Within ML-r2SCAN, monoclinic strontium rhodium antimonide SrRh$_3$Sb$_3$ (space group C2/m, no. 12) is found to have a N(E$_F$) of 0.428 per eV per atom. orthorhombic ScMg$_2$Y$_4$ intermetallic (space group Cmmm, no. 65) was studied in ML-r2SCAN, where its interband imaginary permittivity ε″ at 1.5 eV equals 21.6.